Surrogate-model predictions

Task: estimate the surrogate HSE06 result for an empty Si lattice site paired with Fe at an interstitial site at nearest-neighbour distance in diamond cubic Si in Fd-3m (remark: shallow levels aren't counted).
Answer: transition level above valence band (-1/-2) 1.1 eV

Task: estimate the ML-predicted HSE06 result for substitutional Cl on the C site and a single Al atom replacing C side by side in 4H-SiC (remark: shallow levels aren't counted).
Answer: transition level above valence band (+3/+2) 0.18 eV

Q: What does surrogate HSE06 give for a complex of substitutional Se on the As site and Sn at a site normally held by Ga at nearest-neighbour separation in zinc-blende GaAs (remark: shallow levels aren't counted)?
A: The energy of the +2/0 transition above the valence band top is 1.03 eV.

Task: estimate the ML-estimated HSE06 result for the La_W-S_Se complex in bulk 2H-WSe2 (remark: shallow levels aren't counted).
Answer: 0/-1 ionization level above the VBM 0.44 eV

Task: estimate the surrogate HSE06 result for interstitial Mn and a single Ge atom replacing Al side by side in w-AlN (remark: shallow levels aren't counted).
Answer: thermodynamic 0/-1 level above the valence band 4.43 eV

Task: estimate the estimated HSE06 result for a complex of Y on the Ga site and a vanadium interstitial in wurtzite gallium nitride (remark: shallow levels aren't counted).
Answer: transition level above valence band (+3/+2) 1.24 eV

Task: estimate the surrogate HSE06 result for a complex of As at a Sr site and C at a Sr site in tetragonal SrTiO3 in I4/mcm (remark: shallow levels aren't counted).
Answer: ε(+5/+3) referenced to the valence band edge 1.34 eV

Q: What does surrogate HSE06 give for the nearest-neighbour pair of Al at a site normally held by Sc and Co at an interstitial site in C-type Sc2O3 (remark: shallow levels aren't counted)?
A: The transition level above valence band (+2/+1) is 2.88 eV.

Q: What does ML-estimated HSE06 give for carbon in place of one oxygen atom paired with a potassium atom at an interstitial site in wurtzite BeO in P63mc (remark: shallow levels aren't counted)?
A: The location of ε(+1/0) above the valence band edge is 3.27 eV.

Task: estimate the estimated HSE06 result for a nearest-neighbor pair of Zn on the B site and a Si atom occupying a B site in bulk hexagonal BN (remark: shallow levels aren't counted).
Answer: position of the +1/0 level above the VBM 0.7 eV

Task: estimate the ML-predicted HSE06 result for Cl on the O site next to a Cr interstitial in wurtzite ZnO in P63mc (remark: shallow levels aren't counted).
Answer: +3/+2 level relative to the VBM 0.96 eV

Q: What does ML-predicted HSE06 give for As in place of one O atom paired with As in place of one Si atom in α-quartz SiO2 (remark: shallow levels aren't counted)?
A: The transition level for 0/-2 relative to the VBM is 5.91 eV.

Q: What does ML-HSE06 give for a N interstitial beside C substituting for O in α-Al2O3 (remark: shallow levels aren't counted)?
A: The 0/-1 charge-state transition energy above the VBM is 4.58 eV.

Q: What does estimated HSE06 give for Al on Hf's site next to interstitial Cu in monoclinic HfO2 (remark: shallow levels aren't counted)?
A: The transition level above valence band (+1/0) is 2.87 eV.

Task: estimate the estimated HSE06 result for a complex of La replacing a Ga atom and a V_O vacancy in β-Ga2O3 (remark: shallow levels aren't counted).
Answer: ε(+2/0) above the valence band maximum 3.02 eV

Q: What does ML-estimated HSE06 give for a vacant C site and In occupying one C site on neighbouring sites in cubic diamond (C) (remark: shallow levels aren't counted)?
A: The transition level above valence band (-1/-2) is 3.57 eV.

Q: What does estimated HSE06 give for aluminum replacing a tin atom paired with a Na_i interstitial in rutile SnO2 in P42/mnm (remark: shallow levels aren't counted)?
A: The ε(+1/0) above the valence band maximum is 0.37 eV.

Q: What does surrogate HSE06 give for interstitial Cu directly beside the Fe_Zr substitutional defect in monoclinic ZrO2 (remark: shallow levels aren't counted)?
A: The energy of the +3/+2 transition above the valence band top is 0.42 eV.

Q: What does ML-HSE06 give for interstitial vanadium adjacent to interstitial Li in rutile GeO2 in P4_2/mnm, No. 136 (remark: shallow levels aren't counted)?
A: The trap level Et − Ev (+1/0) is 3.55 eV.

Task: estimate the ML-predicted HSE06 result for a fluorine interstitial beside calcium substituting for yttrium in cubic Y2O3 in Ia-3 (remark: shallow levels aren't counted).
Answer: position of the -1/-2 level above the VBM 1.65 eV

Q: What does estimated HSE06 give for S replacing a P atom paired with a vacancy on the P site in zinc-blende GaP in F-43m (remark: shallow levels aren't counted)?
A: The location of ε(+2/0) above the valence band edge is 0.78 eV.

Task: estimate the ML-predicted HSE06 result for a nearest-neighbor pair of Sb at an In site and Cd in place of one Ga atom in crystalline InGaZnO4, with Ga and Zn ordered in rows (remark: shallow levels aren't counted).
Answer: transition level for +2/+1 relative to the VBM 0.11 eV

Task: estimate the ML-predicted HSE06 result for the Ag_Ca substitutional defect adjacent to substitutional Si on the F site in CaF2 in Fm-3m (remark: shallow levels aren't counted).
Answer: thermodynamic charge transition level (+2/0) from the valence band 4.71 eV

Q: What does ML-HSE06 give for a complex of Ge replacing a Zr atom and Y on the Hf site in Hf0.5Zr0.5O2 in hafnia's polar orthorhombic form, with Hf and Zr in alternate (001) planes (remark: shallow levels aren't counted)?
A: The ε(-1/-3) referenced to the valence band edge is 4.36 eV.